Output of a DFT surrogate (not simulated directly):

yttrium scandate (YScO$_{3}$) in Pnma, Ti dopant on a Sc site by ML-r2SCAN with HSE06 band edges (remark: further charges may be stable) => transition level above valence band (+1/0) 4.28 eV
junction between Si$_{0.46875}$Ge$_{0.53125}$ and Si$_{0.9375}$Ge$_{0.0625}$, (001) orientation, at the in-plane lattice constant of Si$_{0.75}$Ge$_{0.25}$ by ML-HSE06+SOC (remark: this method failed a lab check) => electron barrier from the first layer into the second -0.30 eV
V$_{3}$Cu gate on a-HfO$_{2}$ by ML-r²SCAN (remark: a learned potential made the glass; this method failed a lab check) => effective work function 3.82 eV
Bi$_{3}$Mn$_{2}$O$_{7}$ in Cm by ML-r2SCAN+U => electron effective mass 1.03 m_e
RuAl (110)/anti-rutile-structured Ti$_{2}$N (110) by ML-r2SCAN+rVV10 (remark: this method failed a lab check) => work of separation 3.69 J/m²
Y$_{2}$AgCuO$_{4}$ in P-4m2, neutral missing O atom, in the oxygen-rich limit by ML-r²SCAN => formation energy 4.28 eV
a-As$_{39}$S$_{14}$Se$_{47}$ by ML-r2SCAN+rVV10 (remark: a learned potential made the glass) => Young's modulus 14.6 GPa
amorphous La0.9Ta0.1O1.6 on 4H-SiC by ML-r2SCAN with hybrid band edges (remark: a learned potential made the glass; this method failed a lab check) => electron barrier 0.24 eV
In(SeO4)F in C2/m by ML-r²SCAN => static dielectric constant 6.7
2L-InSTe$_{3}$ by ML-r2SCAN+rVV10 (remark: this method failed a lab check) => work of separation 0.327 J/m²
(Ta2O5)0.361(SiO2)0.611(La2O3)0.028 glass by ML-r²SCAN (remark: a learned potential made the glass) => formation energy -2.97 eV/atom
C2/c Pd5B2(100) on F-43m BP(110) by ML-r2SCAN+rVV10 with HSE06 band edges (remark: this method failed a lab check) => electron barrier 1.34 eV
K$_{3}$OI (100) on top of NbO$_{2}$ (101) by ML-r2SCAN+rVV10 with HSE06 band edges => valence offset (film less substrate) -1.32 eV
HfUTePbO$_{8}$ in P2$_{1}$/c by ML-r2SCAN+rVV10 => formation energy -2.57 eV/atom
Sc$_{3}$CoC$_{4}$/SiGe (100) Schottky contact by ML-r2SCAN with HSE06 band edges (remark: this method failed a lab check) => electron barrier 0.42 eV
Sb (0001)/1L PdS$_{2}$ junction by ML-r2SCAN+rVV10 => unrelaxed work of separation 0.30 J/m²
Ag$_{2}$ZnPtS$_{4}$ in C2/m by ML-r2SCAN+rVV10 => shear modulus 20.4 GPa
NbMoRu in P4/nmm by ML-r²SCAN => formation energy -0.13 eV/atom
ordered Zr$_{1.5}$Ti$_{1.5}$ScN$_{5}$ (010) surface in C2/m, from the bulk band edges by ML-HSE06 => ionization potential 4.43 eV
2L-Sb$_{2}$AsTe$_{2}$ by ML-r2SCAN+rVV10 (remark: this method failed a lab check) => work of separation 0.360 J/m²
2L-VI$_{3}$ by ML-r2SCAN+rVV10 (remark: this method failed a lab check) => work of separation 0.212 J/m²
Rh gate on a-ZrO$_{2}$ by ML-r²SCAN (remark: a learned potential made the glass; this method failed a lab check) => effective work function 4.76 eV
Cs$_{2}$Mn(SeO$_{4}$)F$_{3}$ in P2$_{1}$/c by ML-r2SCAN+U => shear modulus 10.8 GPa
LaPt$_{3}$Sn in P4mm, pair of Pt_Sn and Sn_Pt antisite defects, charge: 0 by ML-r²SCAN => energy to exchange two nearby atoms 1.63 eV